Estimated by a model fitted to DFT

P-3m1 La2O2S(0001) on I4/mmm Sr4As2O(001) by estimated r2SCAN+rVV10 => work of separation 0.72 J/m²
cubic magnesium selenide (100) on top of cubic strontium selenide (100) by estimated r2SCAN+rVV10 => work of separation 0.39 J/m²
tetragonal dititanium nitride (210) on top of tungsten(100) [Im-3m] by estimated r2SCAN+rVV10 => work of separation 5.05 J/m²
hexagonal Ta2AlC(0001) on top of monoclinic arsenic telluride (201) by estimated r2SCAN+rVV10 (remark: this method failed a lab check: work of separation) => work of separation 3.15 J/m²
cubic titanium carbide (100) on top of tetragonal sodium octafluoroprotactinate(V) (110) by estimated r2SCAN+rVV10 (remark: this method failed a lab check: work of separation) => work of separation 0.46 J/m²
hexagonal magnesium diboride (0001) on top of cubic ScRh3(111) by estimated r2SCAN+rVV10 => work of separation 5.04 J/m²
Fm-3m SrF2(110) on I-42m Cu2ZnSiTe4(110) by estimated r2SCAN+rVV10 => work of separation 0.45 J/m²
tetragonal FeNi(001) on top of trigonal CaMg2Bi2(10-11) by estimated r2SCAN+rVV10 (remark: this method failed a lab check: work of separation) => work of separation 1.12 J/m²
Cmcm HfGe2(010) on Pm-3m VRh3(110) by estimated r2SCAN+rVV10 => work of separation 4.62 J/m²
cubic HoRh(111) on top of cubic LaRu2(111) by estimated r2SCAN+rVV10 => work of separation 3.12 J/m²
P42/mnm RuO2(110) on P-3m1 BaMg2As2(0001) by estimated r2SCAN+rVV10 (remark: this method failed a lab check: work of separation) => work of separation 1.77 J/m²
trigonal hafnium ditelluride (0001) on top of orthorhombic Ir2Si(001) by estimated r2SCAN+rVV10 => work of separation 1.01 J/m²
orthorhombic cobalt monoboride (210) on top of orthorhombic V6Si5(011) by estimated r2SCAN+rVV10 => work of separation 3.96 J/m²
Al(111) on B2O3(01−11) (trigonal boria structure) by estimated r2SCAN+rVV10 (remark: this method failed a lab check: a work of adhesion's change between two substrates) => work of separation 0.26 J/m²
hexagonal Mo2GaC(0001) on top of cubic YIr2(100) by estimated r2SCAN+rVV10 => work of separation 4.75 J/m²
Fd-3m MgCu2(100) on Pca21 HfO2(100) by estimated r2SCAN+rVV10 (remark: this method failed a lab check: work of separation) => work of separation 1.56 J/m²